compound  functional  remark  n-SBH [eV]
ScB2(0001) [P6/mmm] on a ZnS(110) [F-43m] substrate  ML-r2SCAN+rVV10 with HSE06 band edges  this method failed a lab check  0.84
W(100) [Im-3m] on a CaTe(100) [Fm-3m] substrate  ML-r2SCAN+rVV10 with HSE06 band edges  this method failed a lab check  0.25
NdZn(110) [Pm-3m] on a BiNbO4(010) [Pnna] substrate  ML-r2SCAN+rVV10 with HSE06 band edges  this method failed a lab check; 4f levels left out  0.53
In(110) [I4/mmm] on an AgCu2PS4(010) [Pmn21] substrate  ML-r2SCAN+rVV10 with HSE06 band edges  this method failed a lab check  1.19
Al(110) [Fm-3m] on a PbTiO3(100) [P4mm] substrate  ML-r2SCAN+rVV10 with HSE06 band edges  this method failed a lab check  0.26
Ni3Ge(111) [Pm-3m] on a ScTaO4(110) [P2/c] substrate  ML-r2SCAN+rVV10 with HSE06 band edges  this method failed a lab check  2.10
Fm-3m ZrC(100) on Fm-3m LiI(100), fit 2  ML-r2SCAN+rVV10 with HSE06 band edges  this method failed a lab check  2.96
CoSi(110) [P213] on a KErS2(10-14) [R-3m] substrate, lattice match 2  ML-r2SCAN+rVV10 with HSE06 band edges  this method failed a lab check; 4f levels left out  1.19
LaPb3(110) [Pm-3m] on a ScNbO4(110) [P2/c] substrate  ML-r2SCAN+rVV10 with HSE06 band edges  this method failed a lab check  0.64
P-3m1 Sc2C(0001) on R-3m Sr2NI(0001)  ML-r2SCAN+rVV10 with HSE06 band edges  this method failed a lab check  0.70
Fe(110) [Im-3m] on an Ag2ZnSiS4(010) [Pc] substrate  ML-r2SCAN+rVV10 with HSE06 band edges  this method failed a lab check  1.07
Pt(111) [Fm-3m] on a KBr(100) [Fm-3m] substrate, lattice match 2  ML-r2SCAN+rVV10 with HSE06 band edges  this method failed a lab check  2.77